Estimated by a model fitted to DFT

ML-estimated r²SCAN run on SiGe [F-43m], Ni diffusing interstitially, ordered zinc-blende, 1+ charge state finished: migration barrier = 0.27 eV